{"formula": "ZnSn2As2", "sg": "R-3m, no. 166", "xc": "ML-r2SCAN+rVV10", "transverse sound speed [km/s]": 2.1}
{"formula": "Ba4TbHoTa2O12", "sg": "Ibam", "xc": "ML-r²SCAN", "transverse sound speed [km/s]": 3.3}
{"formula": "Y3Au2Al7", "sg": "P4/nmm, no. 129", "xc": "ML-r²SCAN", "transverse sound speed [km/s]": 3.0}
{"formula": "Ti3Mn2Ag", "sg": "P4/mmm, no. 123", "xc": "ML-r²SCAN", "transverse sound speed [km/s]": 2.9}
{"formula": "C10H18N2O8Zn", "sg": "P2_1/c, no. 14", "xc": "ML-r2SCAN+rVV10", "transverse sound speed [km/s]": 2.3}
{"formula": "Sc2NiAgC", "sg": "P4/mmm, no. 123", "xc": "ML-r²SCAN", "transverse sound speed [km/s]": 3.3}
{"formula": "BaAu", "sg": "Cmcm", "xc": "ML-r²SCAN", "transverse sound speed [km/s]": 1.3}
{"formula": "CsSr2Ta4CN15", "sg": "P-1", "xc": "ML-r²SCAN", "transverse sound speed [km/s]": 2.1}
{"formula": "CaNiRh2Ga4", "sg": "R-3m", "xc": "ML-r²SCAN", "transverse sound speed [km/s]": 2.4}
{"formula": "TiAl5Zn6Ni", "sg": "P4/mmm", "xc": "ML-r²SCAN", "transverse sound speed [km/s]": 3.0}
{"formula": "Mg3Fe4Ge2", "sg": "P-62m, no. 189", "xc": "ML-r²SCAN", "transverse sound speed [km/s]": 3.0}
{"formula": "CrSbTe4", "sg": "C2/m, no. 12", "xc": "ML-r2SCAN+rVV10", "transverse sound speed [km/s]": 1.4}